These calculated values have been blurred a little, so none is exact.

Property: shift of the band offsets (GaAs less Ge); system: O_i at the GaAs/Ge(001) heterointerface (1.55×10¹⁴ per cm²) (remark: a nearly equal site gives another shift); approximate HSE06 hybrid DFT value: about 0.08 eV.
System: As- or P-site Sb at the In0.5Ga0.5As-on-InP(001) interface (0.72×10¹⁴ per cm²); functional: approximate r2SCAN meta-GGA; shift of the band offsets (In0.5Ga0.5As less InP): 0.01 eV.
With exchange and correlation described by approximate HSE06 hybrid DFT, the shift of the band offsets (InAs less GaSb) for Bi substituting for Sb at the InAs/GaSb(001) heterointerface (1.33×10¹⁴ per cm²) is 0.0 eV.
Within approximate r2SCAN meta-GGA, the shift of the band offsets (GaP less Si) for O as an interstitial at the interface of GaP on Si(001) (1.69×10¹⁴ per cm²) comes to about 0.04 eV.
With approximate r2SCAN meta-GGA, the shift of the band offsets (Si0.5Ge0.5 less Si) for an interfacial C_Ge or C_Si defect in the Si0.5Ge0.5/Si(111) heterostructure (1.95×10¹⁴ per cm²) (remark: the alloy is an ordered stand-in) is -0.09 eV.
